Every entry in this file is a machine-learned estimate of what the listed functional would return, not a calculated or measured result. Some random noise has been added.

For the defect binding energy (pair and separate parts all uncharged, positive means bound) of a complex of one Ni atom in an interstitial position and Y on the Ge sublattice at nearest-neighbour separation in Ge (Fd-3m), ML-estimated HSE06 yields about 2.5 eV.
The short answer is that the ML-estimated HSE06 incremental interstitial binding energy for a complex of one vacancy and three C on adjoining lattice sites in germanium after capturing one Hf atom in an interstitial position (remark: all defects neutral) is 6.23 eV.
ML-estimated HSE06 binding energy (separated minus paired, all defects neutral) for the Hf interstitial and interstitial Pt side by side in SiGe: 1.16 eV.
Based on ML-estimated HSE06, the binding energy (energy released when two neutral defects form a neutral pair) for the first-neighbour pair formed by interstitial W and In substituting for Ge in SiGe is estimated at 1.7 eV.
The ML-estimated HSE06 data give the neutral binding energy (referenced to the two isolated neutral defects, positive if pairing is favoured) for one Fe atom in place of a host Si atom immediately neighbouring the Nb_Si substitutional defect in SiGe (F-43m) as 1.20 eV.
Q: What is the ML-estimated HSE06 binding energy of the added interstitial for Cl at an interstitial site added to a vacancy with two Zn on neighbouring lattice sites in silicon (remark: all defects neutral)? A: about 4.9 eV.
If ML-estimated HSE06 is used for the nearest-neighbour configuration of the O interstitial and Re at a site normally held by Ge in Ge (remark: all defects neutral), the resulting defect-pair binding energy is 0.60 eV.
The ML-estimated HSE06 total binding energy (neutral cluster relative to all its separate neutral parts, positive if bound) for a vacancy with one S and one Ga on neighbouring lattice sites in germanium is about 2.6 eV.
For the incremental binding energy (separate cluster and interstitial minus the combined complex, all neutral) of a monovacancy with three B substituted in its first shell in germanium after capturing an interstitial Pd atom, ML-estimated HSE06 yields about 3.05 eV.
The binding energy (energy released when two neutral defects form a neutral pair) for Bi substituting for Si directly beside the Zr interstitial in Si (Fd-3m), according to ML-estimated HSE06, is 0.4 eV.
For a defect pair in silicon with Cd on a host lattice site next to one Bi atom in place of a host Si atom, the pair binding energy (energy of the isolated neutral defects minus that of the neutral pair) at the ML-estimated HSE06 level of theory is 1.63 eV.
[ML-estimated HSE06] The pair stabilization energy (energy saved by combining two neutral defects into a neutral complex) for the nearest-neighbour pair of substitutional Zr and Pd at a site normally held by Si in silicon is about 1.70 eV.
Checked the ML-estimated HSE06 binding energy (cost of moving the two defects far apart, all species neutral) for the Pd_i defect in the first coordination shell of one Pd atom in an interstitial position in silicon and got 1.13 eV.
